{"formula": "Hf2NbIn", "sg": "Cmcm", "xc": "ML-r2SCAN+rVV10", "heat of formation [eV atom⁻¹]": -0.18}
{"formula": "ZnO/In₀.₀₆₂₅Al₀.₆₂₅Ga₀.₃₁₂₅N, strained to ZnO (0001)", "xc": "ML-HSE06 + SOC", "remark": "this method failed a lab check", "barrier height for electrons going from ZnO to In₀.₀₆₂₅Al₀.₆₂₅Ga₀.₃₁₂₅N [eV]": 0.87}
{"formula": "Ta₀.₉Ho₀.₁O₂.₄ in contact with Si", "xc": "ML-r2SCAN with hybrid band edges", "remark": "a learned potential made the glass; this method failed a lab check; 4f levels left out", "conduction-edge offset (Ta₀.₉Ho₀.₁O₂.₄ minus Si) [eV]": 0.68}
{"formula": "ML SnSe₂ supported on Sn(101)", "xc": "ML-r2SCAN+rVV10", "unrelaxed work of adhesion [J/m2]": 0.87}
{"formula": "Rh₁₅Zn₂Cu", "sg": "C2/m, #12", "xc": "ML-r2SCAN", "heat of formation [eV atom⁻¹]": -0.06}
{"formula": "rhombohedral Ni₃C(112̄3)/cubic RuAl(110) interface", "xc": "ML-r2SCAN+rVV10", "remark": "this method failed a lab check", "work of separation W_sep [J/m2]": 4.64}
{"formula": "RhHg₂BS₄", "sg": "Pmn2₁, #31", "case": "(1 1 0) face, from the bulk band edges", "xc": "ML-r2SCAN", "ionization energy [eV]": 5.37}
{"formula": "a-Te-Ge-Sb-S (19 at.% Ge, 9 at.% Sb and 8 at.% S, balance Te)", "xc": "ML-r2SCAN+rVV10", "remark": "a learned potential made the glass", "formation energy E_f [eV atom⁻¹]": 0.02}
{"formula": "In₂AlN₃", "sg": "Cmc2₁, #36", "case": "Mg dopant on an In site", "xc": "ML-r2SCAN with HSE06 band edges", "remark": "further charges may be stable", "(0/-) charge transition level above the VBM [eV]": 0.37}
{"formula": "GaPO₄(011̄2)–Au(001) interface", "xc": "ML-r2SCAN+rVV10", "remark": "this method failed a lab check", "work of separation W_sep [J/m2]": 0.59}
{"formula": "FrZn₂AsH₂", "sg": "Cmcm, #63", "xc": "ML-r2SCAN", "electron effective mass [m_0]": 0.29}
{"formula": "Pbam Y4C5(010) on P41212 SiO2(101)", "xc": "ML-r2SCAN+rVV10 with HSE06 band edges", "remark": "this method failed a lab check", "Schottky barrier height for electrons [eV]": 2.27}
{"formula": "lanthanum vanadate (LaVO₄)", "sg": "Pbcn, #60", "xc": "ML-r2SCAN", "isotope-pure κ_ph at T = 300 K, averaged over directions (BTE, r2SCAN) [W/mK]": 2.64}
{"formula": "C12H8Br2CoO4", "sg": "P-1", "xc": "ML-r2SCAN+rVV10", "estimated electronic band gap [eV]": 1.55}
{"formula": "amorphous As58Sn27Se15 oxide", "xc": "ML-r2SCAN+rVV10", "remark": "a learned potential made the glass", "volumetric mass density [g/cc]": 4.64}
{"formula": "InAlSb (18.75% In)/In₀.₃₇₅Al₀.₆₂₅As₀.₅Sb₀.₅, strained to InAs (001)", "xc": "ML-HSE06 + SOC", "remark": "this method failed a lab check", "barrier height for holes going from In₀.₁₈₇₅Al₀.₈₁₂₅Sb to In₀.₃₇₅Al₀.₆₂₅As₀.₅Sb₀.₅ [eV]": 0.28}
{"formula": "Na₂Ir(OH)₆", "sg": "Pna2₁, #33", "xc": "ML-r2SCAN+rVV10", "estimated electronic band gap [eV]": 0.66}
{"formula": "Th₃Zr₄In₂Se₉S₂", "sg": "Cmmm, #65", "xc": "ML-optB86b-vdW", "estimated electronic band gap [eV]": 0.00}
{"formula": "NbS₄", "sg": "C2/c, #15", "case": "F dopant on a S site", "xc": "ML-DD-RSH-CAM", "remark": "further charges may be stable", "(0/-) charge transition level above the VBM [eV]": 0.59}
{"formula": "InSbTeSe2", "sg": "R3m", "case": "(10-17) surface, from the bulk band edges", "xc": "ML-r2SCAN+rVV10", "ionization energy [eV]": 5.14}
{"formula": "a-Se-Ga-Sb (36 at.% Ga and 15 at.% Sb, balance Se)", "xc": "ML-HSE06", "remark": "a learned potential made the glass", "estimated bandgap without tail states [eV]": 2.10}
{"formula": "BaCa₂P₂", "sg": "P3̄m1, #164", "case": "As dopant on a P site", "xc": "ML-r2SCAN+rVV10 with HSE06 band edges", "remark": "further charges may be stable", "(0/-) charge transition level above the VBM [eV]": 2.45}
{"formula": "In₆TeO₁₂", "sg": "R3̄, #148", "case": "Mg dopant on an In site", "xc": "ML-r2SCAN with HSE06 band edges", "remark": "further charges may be stable", "(+/0) charge transition level above the VBM [eV]": 0.72}
{"formula": "Ta₆CoNiIr₂Rh₂", "sg": "Amm2, #38", "xc": "ML-r2SCAN", "heat of formation [eV atom⁻¹]": -0.47}
{"formula": "SrAlGeH", "sg": "Pmm2", "xc": "ML-r2SCAN", "K_0 [GPa]": 52}
{"formula": "rhombohedral Ga₂O₃(011̄2) on a cubic La₂Hf₂O₇(110) substrate", "xc": "ML-r2SCAN+rVV10 with HSE06 band edges", "barrier height for holes going from Ga₂O₃ to La₂Hf₂O₇ [eV]": -0.48}
{"formula": "amorphous Ni55Pt21P24", "xc": "ML-r2SCAN", "remark": "a learned potential made the glass; the modulus is about 15% above a fully relaxed glass's", "elastic modulus (E) [GPa]": 109}
{"formula": "CuInO2", "sg": "P63/mmc", "case": "Cl on O's site, in the growth that favours it most", "xc": "ML-r2SCAN with HSE06 band edges", "remark": "further charges may be stable", "midgap formation energy [eV]": 2.06}
{"formula": "tetragonal La₂O₂Te(103)/cubic BaTiO₃(100) interface, lattice match 3", "xc": "ML-r2SCAN+rVV10", "remark": "this method failed a lab check", "work of separation W_sep [J/m2]": 1.67}
{"formula": "Cs₃GaSe₃", "sg": "P2₁/c, #14", "case": "missing Cs atom, in the growth that favours it most", "xc": "ML-r2SCAN with HSE06 band edges", "remark": "further charges may be stable", "midgap formation energy [eV]": 0.08}
{"formula": "Ti₂MnSn₂Mo", "sg": "Ccce, #68", "xc": "ML-r2SCAN", "mean linear CTE at 300 K [ppm/K]": 10.8}
{"formula": "Bi₂GeO₅", "sg": "Cmc2₁, #36", "xc": "ML-r2SCAN+rVV10, without spin-orbit coupling, over all directions", "electron effective mass [m_0]": 0.49}